Sr2Ag3ZnIn4 (P-4m2) | ML-r²SCAN | unscreened Drude plasma energy: 5.5 eV